Compound	Symmetry	System	Functional	Result
cubic Fe2ReSn	Fm-3m	(110) surface	ML-DFT (r2SCAN)	adsorption energy of CH3 by r2SCAN 0.2 eV
tetragonal CuZn6Ga	P4/mmm	(001) surface	ML-DFT (r2SCAN)	adsorption energy of H by r2SCAN 0.3 eV
orthorhombic Sr2Ni9Ge	Cmmm	(100) surface	ML-RPBE	adsorption energy of Cl by RPBE -2.2 eV
monoclinic Zr5Pd5Si2Au8	P2/c	(010) surface	an ML model of the study of adsorption in HSE06+D4 (starting from r2SCAN's structures)	adsorption energy of H by HSE06+D4 -0.5 eV
rhombohedral Ta2Ni3Si	R-3m	(01-12) surface	ML-RPBE	adsorption energy of C by RPBE 1.2 eV
orthorhombic PGaTe	Pnma	(001) surface	an ML model of the study of adsorption in HSE06 (starting from r2SCAN+rVV10's structures)	adsorption energy of S by HSE06 0.8 eV
CuTh2N3	Immm	(112) surface	ML-RPBE	adsorption energy of H by RPBE -0.6 eV
hexagonal Ge2PtSb3	P6_322	(11-20) surface	an ML model of the study of adsorption in HSE06 (starting from r2SCAN's structures)	adsorption energy of S by HSE06 -0.2 eV